ML-r²SCAN+rVV10 predicts that Re(0001) deposited on B-terminated NbB$_2$(0001) (aluminium diboride structure) (remark: this method failed a lab check) has an ideal work of separation of 5.01 J/m^2. ML-r2SCAN gives a neutral antimony vacancy in Sb$_3$Te (space group R$\bar{3}$m, #166) (Sb-rich) an E$_f$ of -0.07 eV. ML-r2SCAN predicts that AsI$_2$RbSr$_2$ (space group Pmmn, #59) has a high-frequency relative permittivity of 4.21. ML-r2SCAN predicts that SrCa2YAl2Pt3 (space group P321) has a heat of formation of -0.98 eV/atom. ML-HSE06 gives F$_{64}$Si$_{15}$W (space group P$\bar{4}$3m, #215) a predicted band gap E$_g$ of 3.60 eV. ML-PBEsol predicts that a (0 1 0)-oriented CaGaMgRbS$_4$ surface (space group Pc, #7) has a γ$_{surf}$ of 0.33 J/m^2. ML-r2SCAN gives CFeSe (space group P6/mmm, #191) a bulk modulus B of 48.0 GPa. ML-r2SCAN gives ErInO$_2$ (space group Imm2, #44) (temperature: 300 K) a lattice thermal conductivity without isotope scattering of 7.8 W/(m·K).